ML estimates (not simulated directly):

With ML-r²SCAN, we obtain for Ru7Nb3O20 (P2/c) a largest atomic moment of 0.7 μB.
Calculations on orthorhombic CoIr2O4 (Amm2) with ML-r²SCAN+U yield a largest atomic moment of 2.5 μB.
Calculations on triclinic Hg16Fe15ReO16Se16 (P1) with ML-r²SCAN yield a largest atomic moment of 3.5 μB.
Calculations on trigonal Mg3MoO5 (P3) with ML-r²SCAN yield a largest atomic moment of 1.0 μB.